Compound  Functional  Remark  Estimated band gap energy by the Tauc method [eV]
Al0.48Mg0.22Zr0.22Si0.08O1.218N0.215 glass  ML-r2SCAN with HSE06's shift  a learned potential made the glass; this method failed a lab check  4.51
53BaO–47CaO glass (mol%)  ML-r2SCAN with HSE06's shift  a learned potential made the glass; this method failed a lab check  3.68
44CaO–31BaO–25ZrO2 glass (mol%)  ML-r2SCAN with HSE06's shift  a learned potential made the glass; this method failed a lab check  4.68
amorphous Mo83La17 oxide  ML-r2SCAN with HSE06's shift  a learned potential made the glass; this method failed a lab check  4.08